These calculated values have been blurred a little, so none is exact

We ran approximate HSE06 on the nearest-neighbour pair of an interstitial F atom and Sn occupying one Hf site in monoclinic HfO2 (remark: Sn_Hf–F_i can rearrange into a lower defect; the host may rearrange around F_i(0); F_i can rearrange into a lower defect) and found that its binding energy (positive if they attract) (Sn_Hf(0) + F_i(0) → Sn_Hf–F_i(0)) is -0.02 eV.